{"compound": "TiAl(110) (P4/mmm)/BPO₄(100) (I-4) interface", "method": "ML-r2SCAN+rVV10", "remark": "this method failed a lab check", "work of separation (WoS) [J/m²]": 0.7}
{"compound": "tetragonal Ta₅Ni₄As₄(1 1 0) surface", "space_group": "No. 87", "method": "ML-r2SCAN meta-GGA", "work function [eV]": 4.0}